Estimates, from a fitted model

Columns: ML-estimated lattice parameter [Å]; ML-estimated maximum zone-centre phonon frequency [THz]; ML-estimated incompressibility [GPa]; ML-estimated average atomic volume [Å³]; ML-estimated fusion temperature [kelvin]
AlH8KN4 (P4/n, No. 85): 7.67, 101, 23.7, 10.1, 632
Nd2Al4NiGe2 (I4/mmm): 4.246, 10.1, 87, 19.4, 1453
Ce4Y8C (I4/mmm): 6.73, 9.32, 39.4, 31, 1306
RbCeTeSe0.9S0.1 (R-3m): 4.752, 6.02, 31.2, 36, 1486
Mn0.25Cd0.25In0.1666Fe0.25Sb0.0034PSe3 (R-3, No. 148): 8.30, 14.6, 34.6, 24, 954
MnI14 (P3m1): 8.66, 6.49, 10.2, 45, 416
Ho4As3 (I-43d): 8.95, 6.60, 87, 24, 2315
KSbSeO6 (Fd-3m, No. 227): 9.37, 26.7, 67, 14.6, 1262
ErPt4Ge10Sn2 (Im-3, No. 204): 8.28, 7.32, 120, 19.2, 1136
Ir0.27V3Co0.73 (Pm-3n, No. 223): 4.892, 10.9, 215, 13.1, 1884
PtAl3La (I4mm, No. 107): 4.341, 10.1, 98, 19.9, 1756
CuCoYbBaO5 (P4mm, No. 99): 3.798, 20.7, 104, 12.6, 1646
TbFe2Si2 (I4/mmm): 3.903, 12.5, 128, 15.4, 1808
Pt2Eu2O7 (Fd-3m, No. 227): 10.01, 19.5, 198, 12.3, 1871
Ag0.93Ge0.07 (P6_3/mmc, No. 194): 7.52, 5.02, 100, 16.9, 1042
RbFeS2O7 (R-3m): 6.215, 37.0, 39.9, 14.0, 997